Surrogate-model predictions

According to estimated HSE06, one Nb atom in place of a host Hf atom immediately neighbouring Te occupying one O site in monoclinic HfO2 (remark: shallow levels aren't counted) has a position of the -1/-2 level above the VBM of 5.53 eV.
At the surrogate HSE06 level, an extra, interstitial Ga atom beside Sr on the Ga site in wurtzite GaN in P63mc (remark: shallow levels aren't counted) shows a +2/0 thermodynamic level (from VBM) of 2.92 eV.
According to ML-predicted HSE, a vanadium interstitial neighboring yttrium at the aluminum position in alpha-aluminium oxide (remark: shallow levels aren't counted) has a transition level above valence band (-1/-2) of 8.01 eV.
According to surrogate HSE06, S on the C sublattice in the first coordination shell of Mn at a site normally held by Si in 4H-SiC (remark: shallow levels aren't counted) has a +2/+1 thermodynamic level (from VBM) of 0.47 eV.